Rough figures, taken from calculations and perturbed at random.

The short answer is that the approximate HSE metastable transition level below conduction band (+3/+2) for the N self-interstitial next to a P-for-N substitution in wurtzite gallium nitride (P63mc) (remark: P_N–N_i(+3) has rearranged away from the named sites) is 1.65 eV.
Method: approximate HSE; property: metastable transition level below conduction band (+4/+3); structure: a Zn-for-Al substitution next to a C-for-O substitution in corundum (alumina) (remark: C_O–Zn_Al(+3) has rearranged away from the named sites); value: 6.96 eV.
We report the approximate HSE metastable transition level below conduction band (0/-1) for a La-for-Hf substitution next to an Al-for-Hf substitution in monoclinic HZO (Pc, ordered alloy phase) (remark: the host may rearrange around Al_Hf–La_Hf(0)) as 3.58 eV.
For a Ta-for-Hf substitution next to a N-for-O substitution in monoclinic hafnium oxide, the approximate HSE metastable transition level below conduction band (+2/+1) is about 4.65 eV.
For the metastable transition level below conduction band (-3/-4) of Mg on Hf's site next to Si on Hf's site in HfZrO4 (Pc, an ordered alloy) (remark: some electrons of Mg_Hf–Si_Hf(-4) may be the host's own; Mg_Hf–Si_Hf(-4) may not be converged), approximate HSE yields about 0.38 eV.
Note on a N interstitial next to a Sn-for-Hf substitution in m-hafnium oxide: metastable transition level below conduction band (-2/-3) with approximate HSE is 2.5 eV.
For a vacancy of O next to a vacancy of O in wurtzite ZnO (P63mc), approximate HSE gives the metastable transition level below conduction band (+1/0) as 0.79 eV.
Within the approximate HSE approximation, the metastable transition level below conduction band (-1/-2) for a Lu-for-Hf substitution next to a C-for-O substitution in m-hafnium oxide takes the value 2.25 eV.
Result for an Al vacancy next to a C-for-N substitution in w-aluminum nitride (remark: C_N–v_Al(+2) can rearrange into a lower defect; C_N–v_Al(+2) may not be converged; C_N–v_Al can rearrange into a lower defect), approximate HSE level, metastable transition level below conduction band (+2/+1): about 2.18 eV.
When an Al vacancy next to a Hf-for-Al substitution in rhombohedral lanthanum aluminate is treated with approximate HSE, the metastable transition level below conduction band (-1/-2) is about 4.49 eV.
Approximate HSE metastable transition level below conduction band (-1/-2) for a Zr vacancy next to a F-for-O substitution in m-zirconia (remark: F_O–v_Zr can rearrange into a lower defect): about 3.51 eV.
The metastable transition level below conduction band (+2/+1) obtained with approximate HSE for In on Cd's site next to a vacancy of Te in zinc-blende CdTe (F-43m) is 1.4 eV.
The predicted metastable transition level below conduction band (+3/+2) for a vacancy of O next to a vacancy of O in alpha-Al2O3 (R-3c), using approximate HSE, is 5.33 eV.
The entry for a Si-for-Zr substitution next to a Ca-for-Zr substitution in baddeleyite (zirconia) records the approximate HSE metastable transition level below conduction band (-1/-2) as 4.38 eV.
Approximate HSE metastable transition level below conduction band (+3/+2) for a Na-for-Mg substitution next to a N-for-O substitution in rock-salt magnesium oxide: 5.6 eV.
Result for a Mg vacancy next to a N-for-O substitution in cubic magnesium oxide (Fm-3m) (remark: N_O–v_Mg(+3) can rearrange into a lower defect; N_O–v_Mg can rearrange into a lower defect), approximate HSE level, metastable transition level below conduction band (+4/+3): about 6.8 eV.
